R-3m GeSb2Te4(0001) on R-3m SnSb2Te4(0001)
functional: ML-r2SCAN+rVV10 with HSE06 band edges
band offset VBM(GeSb2Te4) − VBM(SnSb2Te4): 0.0 eV

orthorhombic Rb2PtS2(011) on a cubic LaP(100) substrate
functional: ML-r2SCAN+rVV10 with HSE06 band edges
band offset VBM(Rb2PtS2) − VBM(LaP): -0.8 eV

trigonal GeO2(01-11) on a monoclinic Nb2O5(111) substrate
functional: ML-r2SCAN+rVV10 with HSE06 band edges
band offset VBM(GeO2) − VBM(Nb2O5): -0.8 eV

cubic CeO2(111) on an orthorhombic Ag2BaSnSe4(100) substrate
functional: ML-r2SCAN+rVV10 with HSE06 band edges
band offset VBM(CeO2) − VBM(Ag2BaSnSe4): -2.7 eV

rhombohedral InSe(0001) on a tetragonal CaMoO4(001) substrate
functional: ML-r2SCAN+rVV10 with HSE06 band edges
band offset VBM(InSe) − VBM(CaMoO4): 2.7 eV

trigonal CaMg2Sb2(10-11) on a cubic GeTe(110) substrate
functional: ML-r2SCAN+rVV10 with HSE06 band edges
band offset VBM(CaMg2Sb2) − VBM(GeTe): 0.0 eV

cubic NaBr(100) on a cubic ScNiSb(100) substrate
functional: ML-r2SCAN+rVV10 with HSE06 band edges
band offset VBM(NaBr) − VBM(ScNiSb): -4.7 eV

Pnma BaCO3(101) on P-3m1 Ba5Ta4O15(0001)
functional: ML-r2SCAN+rVV10 with HSE06 band edges
band offset VBM(BaCO3) − VBM(Ba5Ta4O15): 0.0 eV